formula & space group & functional & result \\
\hline
LaAgO2 & R-3m & ML-r2SCAN, quasi-harmonic to first order & r2SCAN-calculated average linear thermal expansivity at T = 300 K 3 ×10⁻⁶ K⁻¹ \\
Bi17GdAs6Te18 & P1 & ML-r2SCAN, quasi-harmonic to first order & r2SCAN-calculated average linear thermal expansivity at T = 300 K 15 ×10⁻⁶ K⁻¹ \\
GaNi5B2 & Immm & ML-r²SCAN & mean linear CTE at 300 K 11 ×10⁻⁶ K⁻¹ \\
MoNi4Ti2P4 & Cmmm & ML-r²SCAN & mean linear CTE at 300 K 10 ×10⁻⁶ K⁻¹ \\
antimony & R-3m & ML-r²SCAN & mean linear CTE at 300 K 14 ×10⁻⁶ K⁻¹ \\
Cu2GeO4 & Fd-3m & ML-r2SCAN+U & mean linear CTE at 300 K 7 ×10⁻⁶ K⁻¹ \\
RaIr4S8 & C2/m & ML-r2SCAN, quasi-harmonic to first order & r2SCAN-calculated average linear thermal expansivity at T = 300 K 7 ×10⁻⁶ K⁻¹ \\
Sr3RhAmO6 & R-3c & ML-r2SCAN, quasi-harmonic to first order & r2SCAN-calculated average linear thermal expansivity at T = 300 K 11 ×10⁻⁶ K⁻¹ \\
PtPd15Cu6In5 & P42/mmc & ML-r2SCAN, quasi-harmonic to first order & r2SCAN-calculated average linear thermal expansivity at T = 300 K 13 ×10⁻⁶ K⁻¹ \\
Tl4Hf8N5 & R-3m & ML-r2SCAN, quasi-harmonic to first order & r2SCAN-calculated average linear thermal expansivity at T = 300 K 9 ×10⁻⁶ K⁻¹ \\
In12Pb8C5 & Cm & ML-r²SCAN & mean linear CTE at 300 K 16 ×10⁻⁶ K⁻¹ \\
MgTaTeO6 & P-31c & ML-r2SCAN, quasi-harmonic to first order & r2SCAN-calculated average linear thermal expansivity at T = 300 K 11 ×10⁻⁶ K⁻¹ \\
lanthanum vanadite & Pnma & ML-r2SCAN+U & mean linear CTE at 300 K 8 ×10⁻⁶ K⁻¹ \\
K2TlSb7Te3Se9 & P-1 & ML-r²SCAN & mean linear CTE at 300 K 23 ×10⁻⁶ K⁻¹ \\
Cu2MgCa5 & Immm & ML-r2SCAN, quasi-harmonic to first order & r2SCAN-calculated average linear thermal expansivity at T = 300 K 19 ×10⁻⁶ K⁻¹ \\
AlCsSe2 & C2/c & ML-r2SCAN+rVV10, quasi-harmonic to first order & r2SCAN-calculated average linear thermal expansivity at T = 300 K 26 ×10⁻⁶ K⁻¹ \\
InAlVHg & F-43m & ML-r2SCAN, quasi-harmonic to first order & r2SCAN-calculated average linear thermal expansivity at T = 300 K 19 ×10⁻⁶ K⁻¹ \\
AlSbO3 & R-3c & ML-r2SCAN, quasi-harmonic to first order & r2SCAN-calculated average linear thermal expansivity at T = 300 K 7 ×10⁻⁶ K⁻¹ \\
V2Hf2B & P63/mmc & ML-r²SCAN & mean linear CTE at 300 K 7 ×10⁻⁶ K⁻¹ \\
CrYSe3 & Pnma & ML-r2SCAN, quasi-harmonic to first order & r2SCAN-calculated average linear thermal expansivity at T = 300 K 12 ×10⁻⁶ K⁻¹ \\
C2H18N8O8P2 & P-1 & ML-r²SCAN & mean linear CTE at 300 K 20 ×10⁻⁶ K⁻¹ \\
Li3La2Si4Ge9Ir12 & P4/mmm & ML-r2SCAN+rVV10, quasi-harmonic to first order & r2SCAN-calculated average linear thermal expansivity at T = 300 K 9 ×10⁻⁶ K⁻¹ \\
Sn2Pt9Y & P4/mmm & ML-r2SCAN, quasi-harmonic to first order & r2SCAN-calculated average linear thermal expansivity at T = 300 K 10 ×10⁻⁶ K⁻¹ \\
Bi2Te2S & R-3m & ML-r2SCAN+rVV10 & mean linear CTE at 300 K 14 ×10⁻⁶ K⁻¹ \\
hydrogen & Fd-3m & ML-r²SCAN & mean linear CTE at 300 K 16 ×10⁻⁶ K⁻¹ \\
AlCaSr2O4F & Fmmm & ML-r2SCAN, quasi-harmonic to first order & r2SCAN-calculated average linear thermal expansivity at T = 300 K 14 ×10⁻⁶ K⁻¹ \\
CaAl2O4 & P21 & ML-r²SCAN & mean linear CTE at 300 K 8 ×10⁻⁶ K⁻¹ \\
BiSr4SbO & I4mm & ML-r²SCAN & mean linear CTE at 300 K 15 ×10⁻⁶ K⁻¹ \\
Ba3LaN4 & C2/m & ML-r2SCAN, quasi-harmonic to first order & r2SCAN-calculated average linear thermal expansivity at T = 300 K 16 ×10⁻⁶ K⁻¹ \\
Ga4Rh5V & P4/mmm & ML-r2SCAN, quasi-harmonic to first order & r2SCAN-calculated average linear thermal expansivity at T = 300 K 10 ×10⁻⁶ K⁻¹ \\
Mn3La5N8 & P4/mmm & ML-r2SCAN, quasi-harmonic to first order & r2SCAN-calculated average linear thermal expansivity at T = 300 K 10 ×10⁻⁶ K⁻¹ \\
TlAlHf3C2 & Pmma & ML-r2SCAN, quasi-harmonic to first order & r2SCAN-calculated average linear thermal expansivity at T = 300 K 8 ×10⁻⁶ K⁻¹ \\